Predictions of a model fitted to DFT for real and hypothetical materials (not simulated directly).

[ML-DFT (r2SCAN)] AgFe2Se3 (Cmcm), at T = 300 K: median mean free path of heat-carrying phonons = 10.5 nm
[ML-r²SCAN+rVV10] InPSe2S2 (P1), at T = 300 K: median mean free path of heat-carrying phonons = 51 nm
[ML-DFT (r2SCAN)] SrAg2(SbO3)2Cl2 (P21), at T = 300 K: median mean free path of heat-carrying phonons = 4.7 nm
[ML-DFT (r2SCAN)] Ho2TiO4(CO3) (P-1), at T = 300 K: median mean free path of heat-carrying phonons = 24.4 nm
[ML-DFT (r2SCAN)] MnY2ZrS6 (R3), at T = 300 K: median mean free path of heat-carrying phonons = 33.3 nm
[ML-r²SCAN+rVV10] GeS4 (P-4), at 300 K: median mean free path of heat-carrying phonons = 17.0 nm
[ML-r²SCAN+U] melilite-type Ba2CdGe2O7, at T = 300 K: median mean free path of heat-carrying phonons = 28.7 nm
[ML-r²SCAN+rVV10] Sr2CaGa2P4 (C2/m), at T = 300 K: median mean free path of heat-carrying phonons = 25.0 nm
[ML-DFT (r2SCAN)] SrCaTe2O7 (Ama2), at T = 300 K: median mean free path of heat-carrying phonons = 20.1 nm
[ML-r²SCAN+U] LaIn2SbO6 (R3), at 300 K: median mean free path of heat-carrying phonons = 35.9 nm
[ML-DFT (r2SCAN)] BaBiO(SbO4) (P-1), at 300 K: median mean free path of heat-carrying phonons = 25.2 nm
[ML-DFT (r2SCAN)] KInP2S7 (P21/c), at 300 K: median mean free path of heat-carrying phonons = 10.2 nm
[ML-DFT (r2SCAN)] SrCu2(TeO3)2Br2 (P21), at T = 300 K: median mean free path of heat-carrying phonons = 19.5 nm
[ML-DFT (r2SCAN)] ErSeF (P4/nmm), at T = 300 K: median mean free path of heat-carrying phonons = 12.6 nm
[ML-DFT (r2SCAN)] SrMg4S5 (C2/m), at T = 300 K: median mean free path of heat-carrying phonons = 8.8 nm
[ML-DFT (r2SCAN)] Mg2Cd2OF6 (Fd-3m), at T = 300 K: median mean free path of heat-carrying phonons = 32.8 nm
[ML-DFT (r2SCAN)] InGeSbO5 (C2/c), at T = 300 K: median mean free path of heat-carrying phonons = 27.2 nm
[ML-r²SCAN+rVV10] Bi3AlS6 (Cmc21), at T = 300 K: median mean free path of heat-carrying phonons = 5.8 nm
[ML-r²SCAN+rVV10] La4Pd2PtSe10 (Im-3m), at T = 300 K: median mean free path of heat-carrying phonons = 21.1 nm
[ML-r²SCAN+rVV10] CaZn4Te5 (P3m1), at T = 300 K: median mean free path of heat-carrying phonons = 39 nm
[ML-DFT (r2SCAN)] CaMg2Ga2N4 (C2), at 300 K: median mean free path of heat-carrying phonons = 48 nm
[ML-DFT (r2SCAN)] AgMgGaTe3 (I-42d), at T = 300 K: median mean free path of heat-carrying phonons = 68 nm
[ML-r²SCAN+rVV10] Ca5Cd5Te6Se4 (I-4m2), at T = 300 K: median mean free path of heat-carrying phonons = 20.3 nm
[ML-DFT (r2SCAN)] Sr2Si3O8 (P21/c), at T = 300 K: median mean free path of heat-carrying phonons = 14.2 nm